Approximate values from a learned model for real and hypothetical materials (not simulated directly):

Formula	Space group	Case	Theory	Remark	Result
AgBi2Se3Cl	P21/m	Mg-for-Bi substitution (Mg_Bi)	ML-HSE	further charges may be stable	(0/-) charge transition level above the VBM 0.02 eV
HfNi9Ga2	P31m	-	ML-r²SCAN	-	shear modulus μ 83 GPa